This document contains no calculations or measurements, only machine-learned estimates of what each named method would give. Some random noise has been added.

For the binding energy (cost of moving the two defects far apart, all species neutral) for the S interstitial and substitutional C on the As site on neighbouring sites in zinc-blende BAs, the ML-HSE06 value is about 3.4 eV.
The entry for an overlayer of Re(0001) on MgWO4(-111) (wolframite structure) with B at 11.2 atoms per nm² at the buried interface (remark: this method failed a lab check: a work of adhesion's change between two substrates) records the ML-r2SCAN+rVV10 relaxed film-substrate work of separation as about 1.5 J/m2.
At the ML-r2SCAN level, the energy of segregation (dopant at the optimal interface site minus dopant in the semiconductor) for one Ni atom in an interstitial position at the interface that Si(001) forms with Y2In (remark: an idealized interface) is -1.5 eV.
ML-r2SCAN+rVV10 relaxed work of separation (cost per unit area of detaching the film, with the impurity on the more favourable face) for Au(111) bonded to WB(112) (α-MoB structure) with an amount of B equivalent to 1.00 ML in between (remark: this method has passed no lab check, and failed one on pairs that react): 1.5 J/m2.
The ML-r2SCAN value of the interface segregation energy for a single P atom replacing Si at the buried interface of amorphous Al2Hf2O7-covered Si(001) (remark: an idealized interface; a learned potential made the glass) is -0.75 eV.
System: the vanadium interstitial and Cu at a site normally held by Si on neighbouring sites in silicon; functional: ML-HSE06; neutral-pair binding energy (positive when the pair is more stable than its separate neutral parts): 2.3 eV.
